Machine-learning estimates, not calculations

According to estimated r2SCAN+rVV10, the CsCl-type YbPd(110)/orthorhombic BaBr2(100) interface (remark: this method failed a lab check: work of separation) has a work of separation of 0.72 J/m^2.
According to estimated r2SCAN+rVV10, Cmcm BaPd(010) on Pm-3m Pd3Sn(100) has a work of separation of 2.01 J/m^2.
At the estimated r2SCAN+rVV10 level, the tetragonal Pt3Ge(101)/cubic NaCl(100) interface (remark: this method failed a lab check: work of separation) shows a work of separation of 0.44 J/m^2.
At the estimated r2SCAN+rVV10 level, P-3m1 Co2AlSi2(01-11) on F-43m BeTe(110) (remark: this method failed a lab check: work of separation) shows a work of separation of 0.91 J/m^2.
According to estimated r2SCAN+rVV10, the α2-Ti3Al(20-21)/cubic BaZrO3(110) interface (remark: this method failed a lab check: work of separation) has a work of separation of 2.11 J/m^2.
According to estimated r2SCAN+rVV10, the cubic SrTl(110)/monoclinic MgV2O6(001) interface (remark: this method failed a lab check: work of separation) has a work of separation of 1.26 J/m^2.
At the estimated r2SCAN+rVV10 level, the L12 VIr3(111)/tetragonal ThOS(001) interface (remark: this method failed a lab check: work of separation) shows a work of separation of 1.99 J/m^2.
At the estimated r2SCAN+rVV10 level, the cubic Ni3Ge(100)/B2 YAg(100) interface shows a work of separation of 4.36 J/m^2.
At the estimated r2SCAN+rVV10 level, the cubic MgAg(111)/tetragonal Na2HgO2(001) interface (remark: this method failed a lab check: work of separation) shows a work of separation of 0.97 J/m^2.
According to estimated r2SCAN+rVV10, Ca(001) on N-ended Ti3AlN(001) (antiperovskite structure) (remark: this method has passed no lab check, and failed one on pairs that react) has a work of separation of 1.41 J/m^2.
According to estimated r2SCAN+rVV10, the cubic ScPtSb(110)/cubic RbCaF3(110) interface has a work of separation of 1.31 J/m^2.
At the estimated r2SCAN+rVV10 level, R-3m PtCoO2(01-12) on Pmn21 TaIrTe4(001) shows a work of separation of 0.77 J/m^2.